compound; method; remark; density [g/cm³]
amorphous Zr52Ti31Bi17 oxide; ML-r2SCAN+rVV10; a learned potential made the glass; 5.72
Ge4Se62Te34 glass; ML-r2SCAN+rVV10; a learned potential made the glass; 4.86
BaO-SiO2-Al2O3-ZrO2 glass (27.1 mol% SiO2, 21.5 mol% ZrO2 and 13 mol% Al2O3, balance BaO); ML-r2SCAN+rVV10; a learned potential made the glass; 4.25
amorphous As36Te49S15; ML-r2SCAN+rVV10; a learned potential made the glass; 4.99
amorphous Si68B32 oxynitride with 30% N; ML-r2SCAN+rVV10; a learned potential made the glass; 2.29
Cr8N9Ni73Ta10 glass; ML-DFT (r2SCAN); a learned potential made the glass; 9.82
Ag8S29Si54Te9 glass; ML-r2SCAN+rVV10; a learned potential made the glass; 3.35
Hf0.81Sr0.17Y0.02O1.82 glass; ML-r2SCAN+rVV10; a learned potential made the glass; 8.46
amorphous Al70Te23Ti7 oxide; ML-r2SCAN+rVV10; a learned potential made the glass; 3.98
amorphous Sn54Ti26W20 oxide; ML-r2SCAN+rVV10; a learned potential made the glass; 5.96
Si0.91B0.09OxNy glass (N/(N+O) = 0.44); ML-r2SCAN+rVV10; a learned potential made the glass; 2.58
TeO2-Ga2O3-ZrO2 glass (26.4 mol% ZrO2 and 14.9 mol% Ga2O3, balance TeO2); ML-r2SCAN+rVV10; a learned potential made the glass; 5.26
TeO2-Nb2O5-Al2O3-TiO2 glass (17 mol% Nb2O5, 4.8 mol% TiO2 and 4.2 mol% Al2O3, balance TeO2); ML-r2SCAN+rVV10; a learned potential made the glass; 5.05
B2O3-Al2O3-TiO2-Na2O glass (30.5 mol% TiO2, 28.8 mol% Al2O3 and 7.6 mol% Na2O, balance B2O3); ML-r2SCAN+rVV10; a learned potential made the glass; 2.66
glassy Co35Ni4Zr61; ML-DFT (r2SCAN); a learned potential made the glass; 7.30
ZrO2-P2O5-TeO2 glass (31.1 mol% TeO2 and 19.8 mol% P2O5, balance ZrO2); ML-r2SCAN+rVV10; a learned potential made the glass; 4.38
glassy Co62P22Si16; ML-DFT (r2SCAN); a learned potential made the glass; 7.23
Ge10Se45Te45 glass; ML-r2SCAN+rVV10; a learned potential made the glass; 5.01
Zr0.84Ti0.13Ge0.03O2 glass; ML-r2SCAN+rVV10; a learned potential made the glass; 5.31
Nb2O5-HfO2-PbO glass (39.9 mol% Nb2O5 and 12.6 mol% PbO, balance HfO2); ML-r2SCAN+rVV10; a learned potential made the glass; 6.16
Ge0.66Zr0.34O2 glass; ML-r2SCAN+rVV10; a learned potential made the glass; 4.44
Ta2O5-TiO2-Nb2O5 glass (42.5 mol% TiO2 and 5.5 mol% Nb2O5, balance Ta2O5); ML-r2SCAN+rVV10; a learned potential made the glass; 6.54
Al2O3/In2O3-doped SnO2 glass (8.1 mol% Al2O3 and 7.5 mol% In2O3); ML-r2SCAN+rVV10; a learned potential made the glass; 6.29
amorphous In71Zn21Si8 oxide; ML-r2SCAN+rVV10; a learned potential made the glass; 6.33
Si0.53Al0.31Zr0.16OxNy glass (N/(N+O) = 0.29); ML-r2SCAN+rVV10; a learned potential made the glass; 3.28
Ti0.86Ba0.14OxNy glass (N/(N+O) = 0.57); ML-r2SCAN+rVV10; a learned potential made the glass; 4.44
Al0.58Si0.42OxNy glass (N/(N+O) = 0.46); ML-r2SCAN+rVV10; a learned potential made the glass; 3.00
Ta0.8B0.12La0.08O2.3 glass; ML-r2SCAN+rVV10; a learned potential made the glass; 6.98
Si0.5Al0.25Y0.25OxNy glass (N/(N+O) = 0.27); ML-r2SCAN+rVV10; a learned potential made the glass; 3.51
SiO2-SrO-P2O5 glass (37.1 mol% SrO and 3.1 mol% P2O5, balance SiO2); ML-r2SCAN+rVV10; a learned potential made the glass; 3.25
Bi2O3/Nb2O5/Ta2O5-doped ZrO2 glass (17.1 mol% Bi2O3, 2.4 mol% Nb2O5 and 2.4 mol% Ta2O5); ML-r2SCAN+rVV10; a learned potential made the glass; 6.54
La2O3-SiO2-Al2O3 glass (38.1 mol% La2O3 and 5.8 mol% Al2O3, balance SiO2); ML-r2SCAN+rVV10; a learned potential made the glass; 4.83